Machine-learning estimates for real and hypothetical materials (not first-principles results)

Hf₁₅O₃₂Ta (space group P1, triclinic), evaluated at temperature T = 300 K by ML-DFT-r2SCAN -> monoisotopic lattice thermal conductivity 6.7 W/m-K
AlN₄Sc₃ (space group Pmn2₁, orthorhombic), temperature: 300 by ML-DFT-r2SCAN -> average lattice thermal conductivity κL at room temperature without isotope scattering (Boltzmann transport equation, r2SCAN) 34 W/m-K